# Machine-learning estimates for known or invented materials (not simulated directly)

Crystal; Symmetry; Case; Method; Result
MnCuGa; P63/mmc; (0001) surface; ML-BEEF-vdW, on RPBE's structures; adsorption energy ΔE_S calculated with the BEEF-vdW functional -1.54 eV
hexagonal MoN; P63/mmc; (10-10) face; ML-RPBE; ΔE_H (RPBE) -0.55 eV
hexagonal La2Pd6P3; P-62m; (10-10) face; ML-RPBE; ΔE_H (RPBE) -0.27 eV
orthorhombic Ge2Be; Pmma; (001) face; an ML model of the study of adsorption in HSE06+D4 (starting from r2SCAN's structures); ΔE_S* (HSE06+D4) -1.00 eV
MgCu4Sb; F-43m; (111) surface; ML-RPBE; ΔE_H (RPBE) -0.38 eV
orthorhombic Cu3PSe2S2; Pmn21; (110) face; an ML model of the study of adsorption in HSE06+D4 (starting from r2SCAN's structures); ΔE_H* (HSE06+D4) 0.75 eV
monoclinic Co4GaGeAs2; Pm; (011) face; ML-RPBE; RPBE-calculated adsorption energy E_ads for OOH 3.28 eV
orthorhombic Ca3Ir4In7; Immm; (010) face; ML-RPBE; ΔE_O (RPBE) -0.48 eV